# Learned estimates of DFT results for known or invented materials

At the ML-r²SCAN+rVV10 with HSE06 band edges level, the As2Te3(201) [C2/m]/Ca4Sb2O(001) [I4/mmm] interface shows a band offset VBM(film) − VBM(substrate) of -0.53 eV.
At the ML-r²SCAN level, Cu5Ni (space group P4/mmm) shows a shear modulus of elasticity of 59 GPa.
At the ML-r²SCAN+rVV10 level, monolayer SnSe2 on TaS2 shows a work per unit area to rigidly separate the interface of 0.25 J/m².
According to ML-r²SCAN+rVV10 with HSE06 band edges, Fd-3m LaMg2(111) on Pnma YScO3(001), fit 2 (remark: this method failed a lab check) has a ΦBn of 2.05 eV.